Neither calculated nor measured, every value below is a machine-learned model's estimate of what the named method would find. Some random noise has been added.

Estimated DFT-HSE06 predicts the binding energy E<sub>b</sub> for neutral defects (positive = bound) for an interstitial cobalt atom neighboring an interstitial nickel atom (Co<sub>i</sub>–Ni<sub>i</sub>) in anatase (titanium dioxide) to be about 0.24 eV.
For a layer of Ag(001) on a substrate of ZrN(001) with C at an areal density of 5.7 nm^-2 sandwiched between them (remark: not checked against measurements), the relaxed film-substrate work of separation at the estimated DFT-r2SCAN level of theory is 1.2 J/m2.
The binding energy (separated minus paired, all defects neutral) for a pair of adjacent defects in ML WS₂ comprising an adsorbed Zr atom and substitutional Cu on the W site, according to estimated DFT-HSE06, is 6.2 eV.
Applied to the Na_i defect added to the vacancy-centred In3V cluster in Si (remark: all defects neutral), estimated DFT-HSE06 gives the binding energy of the added interstitial as 1.0 eV.
For reference, the estimated DFT-HSE06 pair binding energy for neutral defects (isolated defects minus complex) for the Cd_C–Fe_C pair in C (Fd-3m) is about 2.85 eV.
For reference, the estimated DFT-HSE06 binding energy (positive if they attract) (between neutral defects) for the Pd–S complex (Pd$_{i}$–S$_{i}$) in diamond (C) is about 4.1 eV.
The value we adopt for the estimated r2SCAN+rVV10 work of separation of the Cu(001)/Mo₂N(001) boundary decorated with 5.5 atoms/nm² of S (remark: this method has passed no lab check, and failed one on pairs that react) is 1.42 J/m2.
